# Predictions of a model fitted to DFT for known or invented materials

ML-r²SCAN run on Fe6TeO12(101) slab [P-1, triclinic] finished: ionization potential = 6.6 eV